A fitted model's guesses for materials that may not exist (not first-principles results).

Q: What does ML-r2SCAN+U and HSE06 give for Li2CoF5 (space group C2/c)?
A: The lattice contribution to the static dielectric constant is 5.4.

Task: estimate the ML-r²SCAN result for Ag4SO4Se (space group P213).
Answer: lattice contribution to the static dielectric constant 5.1